ML-HSE06 predicts that Mg₃SiPO₅ (space group Pna2₁) has an estimated energy gap of 2.34 eV.
ML-HSE06 gives Re₃Se₄Br (space group P2₁/c) an estimated energy gap of 2.05 eV.
ML-HSE06 gives Suzuki-phase Na₆MgBr₈ an estimated energy gap of 5.46 eV.
ML-HSE06 predicts that KBaAs₇Br (space group P2₁) has an estimated energy gap of 1.46 eV.
ML-HSE06 gives Mg2ZnGe2OSe6 (space group P-421m) an estimated energy gap of 2.16 eV.
ML-HSE06 predicts that Na2ScIO6 (space group R-3) has an estimated energy gap of 4.38 eV.
ML-HSE06 predicts that K₅Al₃F₁₄ (space group P4/mnc) has an estimated energy gap of 9.29 eV.
ML-HSE06 predicts that Na₂Ac(OH)₄Cl (space group P4/nmm) has an estimated energy gap of 5.69 eV.